Estimated by a model fitted to DFT

Compound	System	Method	Remark	Trap level Et − Ev (5-/3-) [eV]
baddeleyite-type hafnium dioxide	P(Hf)-Ba(Hf) associate	ML-predicted HSE06 hybrid DFT	shallow levels aren't counted	5.56